# Learned estimates of DFT results for known or invented materials (not calculations)

Rh$_{2}$Ir$_{9}$Pt (#123) by ML-r2SCAN -> predicted band-gap energy 0.00 eV
Mn2HfSe4 (C2/c) by ML-r2SCAN+rVV10 -> modulus of elasticity in shear 26.7 GPa